Approximate values from a learned model for known or invented materials (not simulated directly)

formula, space group, case, functional, remark, result
Li3Hf4SbSe12, R3, -, ML-r2SCAN, -, incompressibility 36.2 GPa
Al2GaP3, P21, -, ML-r²SCAN+rVV10, -, incompressibility 91 GPa
Zn4O3S, R3m, "Zn vacancy, in the growth that favours it most", ML-r²SCAN with HSE06 band edges, further charges may be stable, defect formation energy with EF halfway between the VBM and CBM 3.04 eV
amorphous Y48Si43Ti9 oxynitride with 22% N, -, -, ML-r2SCAN, a learned potential made the glass, formation energy -2.93 eV atom⁻¹
Hf6Co5Rh, C2/m, -, "ML-r²SCAN, quasi-harmonic to first order", -, average linear CTE at 300 K (r2SCAN) 7.8 ppm/°C
NiMoO4, P-43m, -, ML-r2SCAN, -, predicted band gap 2.43 eV
CeHf3O8, P-1, -, ML-r2SCAN, -, low-frequency dielectric constant 23.3
Bi2OS2, P4/nmm, "interstitial Bi (Bi_i) diffusion, ion charge: 3, path: the easiest", ML-r²SCAN+rVV10 on a learned potential's paths, -, E_mig 0.80 eV
a-Ta-Hf-O (cation ratio Ta:Hf = 55:45), -, -, ML-r²SCAN+rVV10, a learned potential made the glass, formation energy -3.32 eV atom⁻¹
amorphous Sb45As8Se47, -, -, ML-r²SCAN+rVV10, a learned potential made the glass, formation energy -0.10 eV atom⁻¹
Ca3Rh2In2, Pbcm, -, ML-r2SCAN, -, predicted band gap 0.00 eV
Sb(01-12)/WSi2N4 monolayer junction, -, -, ML-r²SCAN+rVV10 with HSE06 band edges, this method failed a lab check, electron injection barrier 1.11 eV